ML-HSE gives Al at the Ge position (Al(Ge)) in rhombohedral ordered GeTe0.5Se0.5 (#160) (remark: further charges may be stable) an acceptor ionization energy (0/-) of 0.07 eV.

ML-r²SCAN gives the (001) face of monoclinic Mg2AlZn4Ga2Pd3 (#11) a hydrogen adsorption energy calculated with the r²SCAN functional of -0.04 eV.

ML-HSE gives orthorhombic Fr4RbBr5 (#71) a predicted bandgap energy of 5.02 eV.

ML-r²SCAN+rVV10 with HSE06 band edges predicts that ilmenite-type MgTiO3(0001) covered by Ir(111) has a Schottky barrier height for electrons of 3.01 eV.

ML-r²SCAN+rVV10 gives Ta–Si–O glass (22.7 at.% Ta, 6.8 at.% Si and 70.5 at.% O) (remark: a learned potential made the glass) a modulus of elasticity in tension of 84 GPa.

ML-r²SCAN+rVV10 predicts that Ag2Hg2TeSeI2 (Cc) has a shear modulus G of 6.9 GPa.

ML-r²SCAN+rVV10 gives Sr2ThO4 (Pbam) a shear modulus G of 52 GPa.

ML-r²SCAN+rVV10 predicts that the (110) face of triclinic SbC2Se2O6F6 (#2) (from the bulk band edges) has an ionization potential (IP) of 8.14 eV.

ML-r²SCAN predicts that the K impurity in Ni at T = 600 K has a free energy change per solute atom on segregation from the bulk to grain boundaries of -2.01 eV.

ML-r²SCAN predicts that tetragonal K3Nb(O2)4 (#121) (remark: without LO-TO splitting) has a highest Γ-point phonon frequency of 923 cm⁻¹.

ML-r²SCAN with HSE06 band edges predicts that C on S's site in KInS2 (R-3m) (remark: further charges may be stable) has an acceptor ionization energy (0/-) of 1.83 eV.

ML-r²SCAN+rVV10 predicts that Ti(0001) on Li3PO4(110) (lithiophosphate structure) (remark: this method failed a lab check) has a W_sep of 1.03 J/m2.